Task: estimate the ML-r2SCAN+U result for Al3Cr2As3O15 (space group R3m).
Answer: electron band mass 9.2 m_e

Task: estimate the ML-r2SCAN meta-GGA result for HoRh2P2 (space group I4/mmm).
Answer: modulus of rigidity (G) 84 GPa